Learned estimates of DFT results:

Within ML-r2SCAN, the (10-11) surface of Na2Ni(NO3)4 (R-3) (from the bulk band edges) is found to have an ionisation energy of 7.0 eV.
Within ML-r2SCAN, amorphous zirconium silicon lutetium oxide (Si/(Zr+Si+Lu) = 0.11, Lu/(Zr+Si+Lu) = 0.1) (remark: a learned potential made the glass) is found to have an ε_s of 20.
Within ML-HSE06, monoclinic C₃₂H₃₂N₂O₄Zn (C2, monoclinic) is found to have a predicted E_g of 4.1 eV.
Within ML-r2SCAN, a trigonal Er₂MgCS₂(011̄2) slab (P3̄m1, trigonal) (remark: 4f levels left out) is found to have an ionisation energy of 4.0 eV.